Values estimated by a neural network for materials that may not exist (not first-principles results).

With ML-DFT-r2SCAN, we obtain for Rh4Sn3Bi in Pm, no. 6 a width of hyperbolic range of 0.000 eV.

With ML-DFT-r2SCAN, we obtain for Ta5Mn4Ag in P4/mmm, no. 123 a width of hyperbolic range of 0.000 eV.

With ML-r2SCAN+rVV10, we obtain for Au2MnF8 in C2/m a width of hyperbolic range of 0.820 eV.

Calculations on Ca4Ir8Si7 in P21/m with ML-DFT-r2SCAN yield a width of hyperbolic range of 0.000 eV.

Calculations on Ca3Fe4In2 in C2/m, no. 12 with ML-DFT-r2SCAN yield a width of hyperbolic range of 0.000 eV.

With ML-DFT-r2SCAN, we obtain for Sr2CaYPd in P4/mmm, no. 123 a width of hyperbolic range of 0.000 eV.

Calculations on BaSrCu4 in Immm, no. 71 with ML-DFT-r2SCAN yield a width of hyperbolic range of 0.000 eV.

With ML-DFT-r2SCAN, we obtain for Cs6Sc12Nb3V3Si2S23 in Cm, no. 8 a width of hyperbolic range of 0.120 eV.

With ML-r2SCAN+rVV10, we obtain for La4In7Bi12Sb in P4/nmm, no. 129 a width of hyperbolic range of 0.000 eV.

With ML-DFT-r2SCAN, we obtain for YRu2Ga2B in P4/mmm, no. 123 a width of hyperbolic range of 0.000 eV.

With ML-DFT-r2SCAN, we obtain for Mg5In5Bi5Pd4 in P-31m, no. 162 a width of hyperbolic range of 0.000 eV.

With ML-DFT-r2SCAN, we obtain for Ir6PdPt3Au11 in P-3m1, no. 164 a width of hyperbolic range of 0.000 eV.

Calculations on MgPd5Ga2 in I4/mmm, no. 139 with ML-DFT-r2SCAN yield a width of hyperbolic range of 0.000 eV.

With ML-DFT-r2SCAN, we obtain for PtRu3 in P4/mmm, no. 123 a width of hyperbolic range of 0.000 eV.

With ML-DFT-r2SCAN, we obtain for RhPtCo4Ge2 in P-6m2, no. 187 a width of hyperbolic range of 0.000 eV.

Calculations on Mg3Zn4Sn4 in Immm, no. 71 with ML-DFT-r2SCAN yield a width of hyperbolic range of 0.000 eV.

With ML-DFT-r2SCAN, we obtain for PdMg8 in I4/mmm, no. 139 a width of hyperbolic range of 0.000 eV.

Calculations on Ba2CaAg4Sn3 in P-4m2, no. 115 with ML-DFT-r2SCAN yield a width of hyperbolic range of 0.000 eV.

With ML-DFT-r2SCAN, we obtain for RhRu6Sc5 in Pbam, no. 55 a width of hyperbolic range of 0.000 eV.

With ML-DFT-r2SCAN, we obtain for SrCuSbSi2 in I-4m2, no. 119 a width of hyperbolic range of 0.000 eV.

With ML-DFT-r2SCAN, we obtain for TaCrRu2Ag2 in Pmma, no. 51 a width of hyperbolic range of 0.000 eV.

With ML-DFT-r2SCAN, we obtain for NbRuAl in P-62m a width of hyperbolic range of 0.000 eV.

Calculations on HoNiCu4 in P-6m2, no. 187 with ML-DFT-r2SCAN yield a width of hyperbolic range of 0.000 eV.

With ML-DFT-r2SCAN, we obtain for Pd4AgS in C2/c, no. 15 a width of hyperbolic range of 0.000 eV.

Calculations on LaMgAuGe2 in I-4m2 with ML-DFT-r2SCAN yield a width of hyperbolic range of 0.000 eV.

Calculations on Mg12Zn6Li in R-3, no. 148 with ML-DFT-r2SCAN yield a width of hyperbolic range of 0.000 eV.

With ML-r2SCAN+rVV10, we obtain for AgGa3Bi2 in Cmcm, no. 63 a width of hyperbolic range of 0.000 eV.

With ML-DFT-r2SCAN, we obtain for Co3Ag2Al8 in Cmmm, no. 65 a width of hyperbolic range of 0.000 eV.

With ML-DFT-r2SCAN, we obtain for In2Ga2NiPd2Au3 in P21/c, no. 14 a width of hyperbolic range of 0.000 eV.

Calculations on Sr2Au3Ga4Ge in P-4m2, no. 115 with ML-DFT-r2SCAN yield a width of hyperbolic range of 0.000 eV.

Calculations on Be4GeSiN2 in P-6m2, no. 187 with ML-DFT-r2SCAN yield a width of hyperbolic range of 0.796 eV.

Calculations on Mn5Zn6Pt25Au4 in P-3m1 with ML-DFT-r2SCAN yield a width of hyperbolic range of 0.000 eV.